Estimated by a model fitted to DFT

monoclinic O2Zr [P2_1/c], complex formed by a Li-for-Zr substitution and a Sr-for-Zr substitution (Li_Zr–Sr_Zr) by ML-HSE06 => Eb (neutral pair from neutral constituents, positive means attraction) 1.6 eV
h-BN [P6_3/mmc], complex formed by an Al-for-B substitution and a Sn-for-B substitution (Al_B–Sn_B) by ML-predicted HSE06 (remark: shallow levels aren't counted) => (+1/-1) thermodynamic transition level below the conduction band edge 2.23 eV
ferroelectric orthorhombic HfO2, complex formed by a B-for-Hf substitution and a C-for-O substitution (B_Hf–C_O) by ML-estimated HSE06 (remark: shallow levels aren't counted) => (-3/-5) thermodynamic transition level above the valence band edge 5.86 eV
ordered ferroelectric HfO4Zr, diffusion of interstitial N, charge state +1 by estimated HSE06 => migration barrier 1.49 eV
In2O3 [Ia-3], N migration by the interstitial mechanism, bixbyite, charge -3 by ML-predicted r²SCAN => migration barrier 2.09 eV
wurtzite ZnO [P63mc], F on O's site next to Fe on Zn's site by estimated HSE06 => Eb ((F_O-Fe_Zn) (q = +2) from F_O (q = +1) + Fe_Zn (q = +1), positive means attraction) -0.69 eV
ZnTe [F-43m], Si on Zn's site next to interstitial F by ML-estimated HSE06 (remark: shallow levels aren't counted) => (+1/-1) thermodynamic transition level above the valence band edge 1.55 eV
2H-MoS2, complex formed by a Fe-for-Mo substitution and an In-for-Mo substitution (Fe_Mo–In_Mo) by ML-predicted HSE06 (remark: shallow levels aren't counted) => (-1/-2) thermodynamic transition level above the valence band edge 0.51 eV
orthorhombic N2OSi2 [Cmc2_1], complex formed by a Mg-for-Si substitution and a Sn-for-Si substitution (Mg_Si–Sn_Si) by ML-predicted HSE06 => Eb ((Mg_Si-Sn_Si) (q = 0) from Mg_Si (q = 0) + Sn_Si (q = 0), positive means attraction) 0.59 eV
CuAu-type As2GaIn, complex formed by a Sc-for-In substitution and an Y-for-Ga substitution (Sc_In–Y_Ga), ordered alloy structure by ML-predicted HSE06 => Eb (n-type limit, EF = Ec, positive means attraction) 0.01 eV
InGaZnO4 [P2/m], Nb on In's site next to interstitial Na, an ordered alloy by ML-predicted HSE06 => Eb ((Nb_In-Na_i) (q = +3) from Nb_In (q = +2) + Na_i (q = +1), positive means attraction) -0.55 eV
alpha-GaN, complex formed by an interstitial Cu atom and an interstitial Na atom (Cu_i–Na_i) by ML-estimated HSE06 (remark: shallow levels aren't counted) => (+2/0) thermodynamic transition level above the valence band edge 2.61 eV